1. Co2Sc3Si2 (space group C2/m, no. 12): ML-r2SCAN smallest principal Drude plasma energy ħω_p 1.82 eV
2. U2Ni3Ga6 (space group Cmmm): ML-r2SCAN maximum on-site magnetic moment 2.34 Bohr magnetons